Estimates, from a fitted model

# ML-estimated band gap [eV]; ML-estimated bulk modulus B [gigapascals]; ML-estimated enthalpy of formation from the elements [eV/at.]
Pr0.01Gd1.99TeO2, 2.4, 84, -3.23
Nd1.96La0.04Ti2O7, 3.5, 178, -3.62
EuBe2P2, 1.0, 71, -0.91
Cd2IrO4, 0.65, 168, -1.14
EuGdP2O8 (#141), 3.7, 131, -3.23
CsSnSe3Au, 1.8, 14.6, -0.64
Cd0.6Hg0.4Te (F-43m), 0.52, 39.7, -0.36
Cs2SiS3, 3.9, 16.1, -1.39
K4SrMo3C2O16, 3.7, 36.5, -2.17
AgGa0.21In0.79Se2 (#122), 1.4, 46.4, -0.47
LiAlAg3SbF12, 4.0, 52, -2.41
Mg0.54Ga1.46O3, 5.2, 178, -2.48
GeSe0.95W0.05S2O, 2.4, 15.1, -0.57
Al0.8Ga0.2TaO4 (#152), 4.9, 165, -3.13
Li2AgI3, 4.2, 17.4, -1.04
Cs2Y3Zr6FeO19, 2.9, 139, -3.45